Estimated by a model fitted to DFT

## low quartz (silica), (I_O–C_i) defect complex
surrogate hybrid DFT (HSE06) results
pairing energy for I_O (q = +1) + C_i (q = -1) → (I_O-C_i) (q = 0) (isolated defects minus complex): 2.93 eV